| Crystal | Theory | Remark | ρ [g/cm³] |
|---|---|---|---|
| non-crystalline Zr16.7Si11Ti5.7O66.7 | ML-r²SCAN+rVV10 | a learned potential made the glass | 4.11 |
| non-crystalline Si27.1Ca7.8B6.2O34.2N24.7 | ML-r²SCAN+rVV10 | a learned potential made the glass | 2.65 |
| non-crystalline Ta13.8Hf12.8Li4Y3O66.4 | ML-r²SCAN+rVV10 | a learned potential made the glass | 7.98 |
| amorphous Cu68B32 oxide | ML-r²SCAN+rVV10 | a learned potential made the glass | 4.43 |
| non-crystalline Zn13.4Si9.4Ga9.4Ge7.1O60.6 | ML-r²SCAN+rVV10 | a learned potential made the glass | 4.27 |
| non-crystalline Ti19.3Ga6.5Ge4.8Hf3.8O65.6 | ML-r²SCAN+rVV10 | a learned potential made the glass | 4.87 |
| non-crystalline Hf26.7Ti4.4La2.7O66.2 | ML-r²SCAN+rVV10 | a learned potential made the glass | 8.57 |
| amorphous iron-silicon-boron (83 at.% Fe, 4 at.% Si and 13 at.% B) | ML-r²SCAN | a learned potential made the glass | 7.32 |